Estimates, from a fitted model

# ML-estimated average volume per atom [Å³ per atom]
Rb<sub>2</sub>TeI<sub>2</sub>Br<sub>4</sub>: 37.9
LaAl3Cu: 19.77
K<sub>5</sub>GeSb<sub>3</sub>: 36.5
PtZn<sub>3</sub>Pr<sub>4</sub>Ba<sub>4</sub>O<sub>15</sub>: 15.04
CsP<sub>3</sub>H<sub>2</sub>O<sub>9</sub>: 14.14
Al0.6Hf1.4P: 17.29
Co<sub>29</sub>Lu<sub>3</sub>Si<sub>4</sub>H<sub>10</sub>: 10.07
SiB<sub>2</sub>Ru<sub>5</sub>: 11.53
K3Ba2P3Cl4O18: 15.85
EuHf4N7Y: 13.26
GeBr<sub>2</sub>O: 28.1
CoH<sub>7</sub>Ge<sub>3</sub>NO<sub>6</sub>: 10.72
SmBN2 [P-1]: 11.89
AlHBr<sub>4</sub>: 30.5
PAu2: 17.90
V<sub>2</sub>Ca<sub>3</sub>Ge<sub>3</sub>O<sub>12</sub>: 11.71